Rough figures, taken from calculations and perturbed at random

At the approximate r2SCAN meta-GGA level, tantalum-vacancy-assisted migration of tantalum-site niobium in bcc tantalum [Im-3m] shows a migration barrier (in all three dimensions) of 0.92 eV.
At the approximate r2SCAN meta-GGA level, chromium hopping between interstitial positions in tetragonal STO [I4/mcm] (q=+2, unpaired electrons: 4) (remark: The search reached its limit of time before it had tried every likely hop, so a lower path is likelier than usual; The lowest form's or the saddle's largest moves, in the smaller cell and then in HSE06, add up to over 0.8 Å, so HSE06's value is less sure) shows a migration barrier (in all three dimensions) of 1.34 eV.
At the approximate HSE06 hybrid DFT level, hafnium hopping between interstitial positions in zinc-blende boron arsenide [F-43m] (q=+2) shows a migration barrier (in all three dimensions) of 2.94 eV.
According to approximate HSE06 hybrid DFT, gold hopping between interstitial positions in ordered zinc-blende InGaAs2 [P-4m2] (q=+1) has a migration barrier (within the (0 0 1) plane) of 0.45 eV.